Surrogate-model predictions for known or invented materials (not simulated directly)

Ta(110) on AlPO4(10−12) (berlinite structure) by ML-r²SCAN+rVV10 with HSE06 band edges → n-type Schottky barrier height 2.82 eV
PbBr₂(001)/Ga₂AsP(001) [zincblende (100)] interface by ML-r²SCAN+rVV10 with HSE06 band edges → valence band offset ΔEv (positive if lower in the substrate) -2.20 eV
tetragonal Ca₄Al₂N (I4₁/amd) by ML-PBEsol → formation energy -0.55 eV atom⁻¹
rhombohedral Y₆O₅F₈ (R-3m) by ML-r²SCAN+U → estimated E_gap 5.62 eV
WS₂ monolayer/TaC(100) interface by ML-r²SCAN+rVV10 → unrelaxed interfacial cleavage energy 0.65 J/m2
Si–amorphous Pr₀.₇In₀.₃O₁.₅ interface by ML-r²SCAN with hybrid band edges (remark: a learned potential made the glass; this method failed a lab check; 4f levels left out) → electron barrier height 0.75 eV
a-W₄₀Ti₂₁Mo₃B₃₆ (at.%) by ML-r2SCAN (remark: a learned potential made the glass) → density 11.94 g/cm^3
Ca2Au2Sn (C2/m) by ML-r2SCAN → bare plasma frequency ωpl 3.18 eV
CoGa(110) contact to AgGaS₂(101) by ML-r²SCAN+rVV10 with HSE06 band edges (remark: this method failed a lab check) → n-type Schottky barrier height 0.87 eV
melt-quenched amorphous Zr₂₁Te₄₇Se₃₂ (at.%) by ML-r²SCAN+rVV10 (remark: a learned potential made the glass) → energy of formation ΔEf -0.51 eV atom⁻¹
Au(100) contact to CuInSe₂(110) by ML-r²SCAN+rVV10 with HSE06 band edges (remark: this method failed a lab check) → n-type Schottky barrier height 0.05 eV
tetragonal Y₂Sc₂BiSb (I4mm) by ML-HSE06 → estimated E_gap 0.00 eV
melt-quenched amorphous SiO₂–Al₂O₃–SrO (69.9 mol% SiO₂, 20.5 mol% Al₂O₃, 9.6 mol% SrO) by ML-r²SCAN+rVV10 (remark: a learned potential made the glass) → density 2.62 g/cm^3
amorphous HfSiO₄–TlMg interface by ML-r2SCAN (remark: a learned potential made the glass) → work of separation with slabs frozen at the interface geometry 1.08 J/m2
SnSe monolayer/1T-TaSe₂ interface by ML-r²SCAN+rVV10 with HSE06 band edges (remark: this method failed a lab check) → n-type Schottky barrier height 1.45 eV
VNi3 on AlP(001) by ML-r2SCAN → γ_int 0.80 J/m2
orthorhombic Rb₄Au₂BiSb (Amm2), neutral bismuth vacancy, Bi-rich by ML-r²SCAN+rVV10 → E_form 2.40 eV
monoclinic ScTi₇TlTe₂₃ (C2/c), arsenic substitutional on tellurium by ML-HSE06 (remark: further charges may be stable) → acceptor ionization energy (0/-) 0.05 eV
Y4IrAlGe4 (C2/m) by ML-r2SCAN → formation energy -0.94 eV atom⁻¹
tetragonal Ca₄Bi₂S (I4₁/acd) by ML-r2SCAN → estimated E_gap 1.08 eV
triclinic FeVO₄ (P-1), Vac_O migration, ion charge: -2, path: the easiest by ML-r²SCAN on a learned potential's paths → migration energy ΔEm 0.82 eV
trigonal ordered MgTe₀.₇₅S₀.₂₅ (P3m1), (11-20) slab by ML-r²SCAN+rVV10 → γ_surf 0.44 J/m2
interface between Rh(001) and MgTiO₃(10−14) by ML-r²SCAN+rVV10 (remark: this method failed a lab check) → separation work 1.38 J/m2
bcc W(110) contact to Si₂CN₄(100) by ML-r²SCAN+rVV10 with HSE06 band edges (remark: this method failed a lab check) → n-type Schottky barrier height 3.00 eV